Estimates for ideal, clean interfaces

surrogate r2SCAN+rVV10 predicts that the cubic MgTe2 (110)/orthorhombic ScAlO3 (100) interface has an interfacial work of separation of 1.2 J/m2.